These calculated values have been blurred a little, so none is exact.

For a system consisting of the N-Sn pair (N_As–Sn_Ga) in ZB gallium monoarsenide, the approximate r2SCAN binding energy (positive if they attract) (N_As(0) + Sn_Ga(+1) → N_As–Sn_Ga(+1)) is about -0.18 eV.
As for the N-vacancy pair (N_O–v_Al) in rhombohedral perovskite lanthanum aluminum oxide, the binding energy (positive if they attract) (N_O(+3) + v_Al(-2) → N_O–v_Al(+1)) with approximate HSE06 comes out at about 5.66 eV.
Result for the Al-Ti pair (Al_Zr–Ti_Hf) in ordered Hf₀.₅Zr₀.₅O₂ (Pc, an ordered alloy) (remark: the host may rearrange around Al_Zr–Ti_Hf(+2); the host may rearrange around Al_Zr(+1); the host may rearrange around Ti_Hf(+2)), approximate HSE06 level, binding energy (positive if they attract) (Fermi level at the host's own trapped hole's level): about 0.06 eV.
Property: binding energy (positive if they attract) (Fermi level at mid-gap); system: the Ga-H pair (Ga_Ge–Hᵢ) in rutile germanium oxide; approximate HSE06 value: 0.79 eV.
